Machine-learning estimates, not calculations

With ML-predicted r2SCAN+rVV10, we obtain for an orthorhombic palladium disulfide (001)/titanium dioxide (112) (I41/amd) stack a work of separation of 0.5 J/m².